TlCa2FeO5 (Cmc21); ML-r2SCAN+U shifted to the HSE06 gap; photovoltaic efficiency limit of a 0.5 μm film from direct optical transitions 3.9 %
SrPdNiAs2 (I-4m2); ML-r²SCAN; characteristic Debye temperature Θ 288 K
Cs7Pd2Pb6Cl23 (P21/c); ML-r2SCAN+rVV10; D_calc 4.40 g/cm³
BAsSe (Pnma); ML-r2SCANh; estimated smallest direct gap 2.07 eV
R-3m NaYS2(0001) on R-3c LaAlO3(01-12); ML-r2SCAN+rVV10 with HSE06 band edges; Ec(NaYS2) - Ec(LaAlO3) -1.58 eV
Hg3O2Te (Cmc21); ML-r2SCAN+rVV10; estimated electronic band gap Eg with SOC included 0.00 eV
Mg3BTe4 (0001) surface (R-3m); ML-r2SCAN+rVV10; estimated electronic band gap of the surface 0.61 eV
GdPd5 (P6/mmm); ML-r²SCAN; cohesive energy Ec 4.66 eV per atom